Surrogate-model predictions

crystal; system; theory; result
4H-SiC; substitutional Cd on the Si site next to the P_C substitutional defect; ML-estimated HSE06; binding energy with pair and constituents neutral 3.21 eV
monoclinic HfO2; Na_Hf-Co_i complex; surrogate HSE06; fixed-charge binding energy for Na_Hf(-3) + Co_i(+1) → Na_Hf–Co_i(-2) 1.42 eV